# ML estimates

1. SnFeSb (P4/mbm), (110) surface: ML-r2SCAN meta-GGA work function 4.4 eV